The following values are all machine-learning estimates of the named functional's results, rather than calculations or measurements. Some random noise has been added.

Question: For the Sb3V cluster in Ge (Fd-3m), what is the total complex binding energy (summed formation energies of the neutral constituents minus that of the neutral cluster) in estimated HSE06? Answer: 4.39 eV.
For a single Pd interstitial in the interfacial region of ScCu/Si(001) (remark: an idealized interface), the minimum segregation energy (interface minus semiconductor interior, at the most favourable site) at the estimated r2SCAN level of theory is about -1.5 eV.
For the total cluster binding energy of a complex of one vacancy and one Sn and two As on adjoining lattice sites in Si (remark: all defects neutral), estimated HSE06 yields about 4.20 eV.
The predicted bulk-to-interface transfer energy (dopant energy at the best interface site minus that in the semiconductor) for Zn occupying one Si site at the interface between Ga and SiGe(001) (remark: an idealized interface), using estimated r2SCAN, is -0.42 eV.
We consider P at a site normally held by Ge at the interface that Ge(110) forms with V3Ge (relaxed from COD 1538974) (remark: an idealized interface), for which the estimated r2SCAN segregation energy per dopant atom is about -2.0 eV.
At the estimated r2SCAN level, the bulk-to-interface transfer energy (dopant energy at the best interface site minus that in the semiconductor) for the Cr_i defect at the interface between BaGe and Si(001) (remark: an idealized interface) is -1.58 eV.
The short answer is that the estimated r2SCAN work of separation after relaxation for the Ag(001)/SnO2(110) (rutile structure) interface after the addition of 4.7e14 atoms/cm² of O (remark: not checked against measurements) is 1.06 J/m².
The value we adopt for the estimated HSE06 pair binding energy of a pair of adjacent defects in BAs comprising the V_As defect and a single Hf atom replacing B (remark: all defects neutral) is 4.09 eV.
With estimated HSE06, the defect-pair binding energy (all species neutral, positive for attraction) for a defect pair in rutile TiO2 with a vacancy left by a missing Ti atom next to the Li_Ti substitutional defect is 0.42 eV.
[estimated r2SCAN] The relaxed work of separation (impurity left on the energetically preferred surface) for TaN(001) (rock salt structure) coated with Al3Sc(111), with H at a dose of 7.6e14 cm^-2 at the boundary (remark: not checked against measurements) is 1.2 J/m2.
With the estimated r2SCAN functional, the relaxed work of separation for Cu(111) deposited over 1/4 ML of O on CaO(001) (rock salt structure) (remark: not checked against measurements) works out to about 0.74 J/m2.
With estimated r2SCAN, the solute segregation energy (energy with the dopant at its preferred interface site less that with it in the semiconductor) for Se substituting for Si located at the Si(001)/RhSi boundary (remark: an idealized interface) is -1.99 eV.
In the estimated r2SCAN+rVV10 description of an interface holding a sheet density of 4.0e14 O atoms per cm² between Ta(110) and Ti5Si3(10-10) (Mn5Si3 structure) (remark: this method has passed no lab check, and failed one on pairs that react), the relaxed work of adhesion is 3.4 J/m².
According to estimated r2SCAN, the energy of segregation (dopant at the optimal interface site minus dopant in the semiconductor) for an interface between TiCu2Al and Si(110) containing an interstitial Au atom (remark: an idealized interface) equals about -2.9 eV.
Result for a single Mn interstitial located at the SiGe(001)/Tm boundary (remark: an idealized interface), estimated r2SCAN level, dopant segregation energy (best interface site relative to the semiconductor interior, negative if the interface is preferred): about -2.0 eV.
As for the B interstitial and an interstitial Fe atom on neighbouring sites in bulk hexagonal BN, the neutral-pair binding energy with estimated HSE06 comes out at 3.4 eV.
